Estimates, from a fitted model

For each compound: ML-estimated dielectric constant ε_∞; ML-estimated thermal conductivity [W/(m K)]; ML-estimated bandgap [eV]; ML-estimated static dielectric constant
Hf0.74Y0.26O1.9 4.25, 2.51, 5.39, 18.9
Cd3SiTe4Se2Zn 7.4, 0.77, 1.79, 11.1
Ho2WO6 4.27, 2.83, 3.87, 17.5
BeBi6O10 5.8, 1.19, 2.98, 43.8
K6Cr9In2O33 3.48, 2.03, 2.18, 7.0
BiSbTe0.2S0.8Se2 (R-3m, No. 166) 23.8, 0.57, 0.47, 161
R-3m Ge2Bi2Te4Se 34.2, 0.57, 0.40, 178
EuMg3CdSe5 5.2, 1.45, 2.49, 10.8
BaEu2O4 4.30, 2.71, 3.62, 20.0
BaTl2SnSe4 7.5, 0.455, 1.51, 19.5
LaRh0.97Ti0.03O3 (Pnma, No. 62) 7.6, 3.94, 1.27, 17.9
SbF5 2.03, 2.57, 6.38, 4.89
CeTa0.75Fe4P11.25 22.7, 10.2, 0.05, 34.7
Sm2ZnO4 3.99, 3.46, 4.31, 15.4
K2PrP2 6.7, 1.57, 1.10, 14.7
TlCrTe2 14.8, 1.07, 0.08, 23.8